Estimated by a model fitted to DFT

ML-predicted r²SCAN+rVV10 predicts that cubic Al(111) grown on hexagonal CdSe(0001)A (remark: this method failed a lab check: work of separation) has a work per unit area to separate the interface into two free surfaces of 0.8 J/m². ML-predicted r²SCAN+rVV10 gives Sc(0001) on CaTiO3(100) (orthorhombic perovskite structure) (remark: this method failed a lab check: a work of adhesion's change between two substrates) a reversible work per unit area to separate the interface into two free surfaces of 2.7 J/m². ML-predicted r²SCAN+rVV10 predicts that cubic VTc(110) grown on cubic AlSb(110) (remark: this method failed a lab check: work of separation) has a work per unit area to separate the interface into two free surfaces of 2.7 J/m². ML-predicted r²SCAN+rVV10 predicts that tetragonal FePt(101) grown on rhombohedral Bi₂Te₃(0001) (remark: this method failed a lab check: work of separation) has a work per unit area to separate the interface into two free surfaces of 1 J/m². ML-predicted r²SCAN+rVV10 predicts that Rh(001) bonded to ScN(001) (rock salt structure) (remark: this method failed its lab check) has a reversible work per unit area to separate the interface into two free surfaces of 2.6 J/m². ML-predicted r²SCAN+rVV10 gives P42/mnm IrO2(101) on P63mc MgTe(10-10) (remark: this method failed a lab check: work of separation) a work per unit area to separate the interface into two free surfaces of 1.5 J/m². ML-predicted r²SCAN+rVV10 predicts that cubic AlP(111)B grown on trigonal Sm₂O₂S(0001) has a work per unit area to separate the interface into two free surfaces of 1.2 J/m². ML-predicted r²SCAN+rVV10 predicts that orthorhombic ScSi(001) grown on tetragonal PtS(110) (remark: this method failed a lab check: work of separation) has a work per unit area to separate the interface into two free surfaces of 3.2 J/m². ML-predicted r²SCAN+rVV10 predicts that cubic ScRh₃(110) grown on cubic GaAs(100) (remark: this method failed a lab check: work of separation) has a work per unit area to separate the interface into two free surfaces of 3.5 J/m². ML-predicted r²SCAN+rVV10 gives cubic HfC(100) grown on cubic KHgF₃(100) (remark: this method failed a lab check: work of separation) a work per unit area to separate the interface into two free surfaces of 2.4 J/m². ML-predicted r²SCAN+rVV10 predicts that hexagonal Ti₃Se₄(101̄0) grown on rhombohedral PtTe(0001) has a work per unit area to separate the interface into two free surfaces of 1.1 J/m². ML-predicted r²SCAN+rVV10 gives tetragonal NbAs(001) grown on orthorhombic NiGe(001) a work per unit area to separate the interface into two free surfaces of 3.6 J/m². ML-predicted r²SCAN+rVV10 gives P63/mmc Ta2GaC(0001) on F-43m CdTe(100) (remark: this method failed a lab check: work of separation) a work per unit area to separate the interface into two free surfaces of 2.1 J/m². ML-predicted r²SCAN+rVV10 gives hexagonal WN(0001) grown on cubic FeNi₃(111) a work per unit area to separate the interface into two free surfaces of 5.4 J/m². ML-predicted r²SCAN+rVV10 predicts that F-43m LiAlSi(100) on Fd-3m MgAl2O4(100) has a work per unit area to separate the interface into two free surfaces of 2.1 J/m². ML-predicted r²SCAN+rVV10 gives orthorhombic BaAg₂(112) grown on cubic Ar(110) (remark: this method failed a lab check: work of separation) a work per unit area to separate the interface into two free surfaces of 0.1 J/m².